Surrogate-model predictions

Crystal & Space group & System & Functional & Result \\
\hline
β-Si3N4 & - & substitutional Sr on the Si site and substitutional Hf on the Si site side by side & estimated HSE06 & charge-neutral pair binding energy 0.68 eV \\
HfZrO4 & Pc & Be on Zr's site next to Ta on Zr's site, an ordered alloy & ML-HSE06 & association energy for Be_Zr(+1) + Ta_Zr(+1) → Be_Zr–Ta_Zr(+2) 0.21 eV \\
cubic diamond (C) & - & nearest-neighbor pair of In in place of one C atom and As at a C site & surrogate HSE06 & binding energy for As_C(+1) + In_C(0) → As_C–In_C(+1) -0.63 eV \\
bixbyite Y2O3 & - & complex of substitutional C on the O sublattice and a Mn atom occupying an Y site & ML-HSE06 & pair binding energy (C_O(0) + Mn_Y(-1) → C_O–Mn_Y(-1)) 1.34 eV \\
zinc-blende AlAs & F-43m & tantalum at an aluminum site beside a B_Al substitution & ML-predicted HSE06 & complex binding energy, B_Al(0) + Ta_Al(+1) → B_Al–Ta_Al(+1) 0.1 eV \\
rutile SnO2 & - & germanium atom occupying a tin site next to substitutional sodium on the tin sublattice & estimated HSE06 & binding energy (positive if they attract) (between neutral defects) 0.81 eV \\
alpha-quartz SiO2 & - & O at a site normally held by Si and P substituting for O on neighbouring sites & estimated HSE06 & binding energy of the complex formed via O_Si(-2) + P_O(-1) → O_Si–P_O(-3) 1.36 eV \\
theta-Al2O3 & C2/m & vacant O site with Mn substituting for Al as its nearest neighbour & ML-HSE06 & complex binding energy, Mn_Al(-1) + v_O(0) → Mn_Al–v_O(-1) 0.64 eV \\
tungstenite (WS2) & P63/mmc & Ba atom occupying a W site next to substitutional Zr on the W sublattice & ML-predicted HSE06 & defect-pair binding energy for Ba_W(0) + Zr_W(-1) → Ba_W–Zr_W(-1) 0.95 eV \\
monoclinic HfO2 & - & Be on Hf's site next to Be on Hf's site & ML-HSE06 & neutral binding energy 1.95 eV \\
rutile GeO2 & - & nearest-neighbor pair of a Mn_i interstitial and a hydrogen interstitial & estimated HSE06 & defect-pair binding energy for H_i(+1) + Mn_i(0) → H_i–Mn_i(+1) 0.57 eV \\
wurtzite AlN & - & Ba_Al-N_i pair & ML-HSE06 & binding energy of the complex formed via Ba_Al(-1) + N_i(-3) → Ba_Al–N_i(-4) -0.7 eV \\
crystalline InGaZnO4, with Ga and Zn ordered in rows & - & Cd on Zn's site next to Nb on Ga's site & ML-predicted HSE06 & complex binding energy with E_F at the valence band's top -0.07 eV \\
HfSiO4 & I41/amd & substitutional W on the Hf sublattice next to interstitial H & surrogate HSE06 & binding energy, neutral complex from neutral partners 2.03 eV \\
zinc-blende GaSb & F-43m & As_Sb-Ga_Sb pair & ML-HSE06 & binding energy with the Fermi level at mid-gap 0.07 eV \\
silicon & - & vanadium in an interstitial position paired with F in an interstitial position & surrogate HSE06 & binding energy (positive if they attract) (Fermi level at mid-gap) 0.94 eV \\
h-BN & P63/mmc & K_B-Mg_B pair & ML-estimated HSE06 & binding energy for E_F pinned at the conduction band's bottom -0.79 eV \\
CuAu-type InGaAs2 & - & In in place of one Ga atom next to Zr in place of one In atom, an ordered alloy & ML-predicted HSE06 & binding energy of the neutral pair 0.02 eV \\
zinc-blende GaP & - & In atom occupying a Ga site paired with a Mn interstitial & ML-HSE06 & binding energy of the 0 complex 0.1 eV \\
2H-MoS₂ & P6₃/mmc & vanadium interstitial defect paired with Br replacing S & estimated HSE06 & E_b for (Br_S–vanadiumᵢ)••• formed from Br_S• + vanadiumᵢ•• (isolated defects minus complex) -0.88 eV \\
rock-salt MgO & - & extra, interstitial Fe atom beside an extra, interstitial Cl atom & surrogate HSE06 & binding energy (attraction positive) for Cl_i(+1) + Fe_i(+2) → Cl_i–Fe_i(+3) -0.4 eV \\
monoclinic ZrO2 & P21/c & complex of I substituting for O and a H atom at an interstitial site & ML-HSE06 & equilibrium binding energy at the conduction band's bottom 0.33 eV \\
zinc-blende CdTe & - & F on Te's site next to Si on Cd's site & ML-estimated HSE06 & charge-neutral pair binding energy 1.14 eV \\
bixbyite In2O3 & - & Li interstitial beside a Be atom occupying an In site & surrogate HSE06 & binding energy (positive if they attract) (between neutral defects) 2.44 eV \\